Estimates for ideal, clean interfaces

film of Ce(111) on Sr-terminated orthorhombic perovskite-type SrHfO₃(010)
functional: estimated r2SCAN+rVV10
remark: this method failed a lab check: a work of adhesion's change between two substrates
work of interfacial separation per unit area: 1.32 J m-2